ML estimates for possibly hypothetical materials (not first-principles results)

With ML-r²SCAN+U, we obtain for KNa7Co4F18 (space group C2/m) (remark: without LO-TO splitting) a highest phonon wavenumber at q = 0 (without LO–TO splitting) of 545 1/cm.
Calculations on Te-doped hcp-Co at 550 K with ML-r2SCAN yield a ΔG_seg at grain boundaries of -0.77 eV.
With ML-r²SCAN+rVV10, we obtain for the Cu(100)/single-layer SnO contact a rigid work of separation of 1.24 J m-2.
With ML-r²SCAN+rVV10, we obtain for melt-quenched amorphous HfSiLaOx (Hf:Si:La = 63:30:7) (remark: a learned potential made the glass) an energy of formation from the elements of -3.49 eV atom⁻¹.
Calculations on SrLa2YSc6Sb4Te6 (space group P1) with ML-r2SCAN yield a modulus of elasticity in shear of 34.6 GPa.
Calculations on CaHf0.75Sn0.25O3/LaScO3 on NdScO3(001) with an ML model of a dielectric-dependent hybrid + spin-orbit coupling (remark: this method failed a lab check) yield a conduction band step from CaHf0.75Sn0.25O3 to LaScO3 of 0.15 eV.
Calculations on HgAl2S4 (space group I-4) with ML-r²SCAN+rVV10 yield a modulus of elasticity in shear of 22.8 GPa.
Calculations on Ag12Ga12TeSe12S11 (space group P1) with ML-r²SCANh yield a predicted band gap of 1.81 eV.
Calculations on CsAs4O6I (space group P6/mmm) with ML-r²SCAN+rVV10 yield a predicted band gap of 3.16 eV.
With ML-r²SCAN+rVV10, we obtain for PbSnS4N8 (space group Pc) an E_form of 0.13 eV atom⁻¹.
With ML-r²SCAN+rVV10 with HSE06 band edges, we obtain for a V_K center in K2BaHgSb2 (space group Pmc2_1) (Δμ at the growth limit of lowest defect ΔH_f) (remark: further charges may be stable) a formation energy for E_F in the middle of the band gap of 0.55 eV.
With ML-HSE06, we obtain for a (100)-oriented MgZnO2 surface (space group Pna2_1) (from the bulk band edges) an IP of 6.96 eV.
Calculations on the (100) surface of Y4InAlGe4 (space group P4/m) with ML-r2SCAN yield a work function of 3.91 eV.
With ML-r²SCAN+rVV10, we obtain for RbLiV2Mo2O12 (space group P-1) a predicted band gap of 2.77 eV.
Calculations on BaAg2Au3 (space group P6/mmm) with ML-r2SCAN yield a ρ(300 K) of 18.6 μΩ·cm.
With ML-HSE06, we obtain for KAl3SnP4 (space group P63mc) a high-frequency dielectric constant of 7.65.